Estimated by a model fitted to DFT

| formula | space group | case | method | long-range migration barrier [eV] |
|---|---|---|---|---|
| HfO2 | P21/c | interstitial Fe [+3], monoclinic | ML-HSE06 | 3.34 |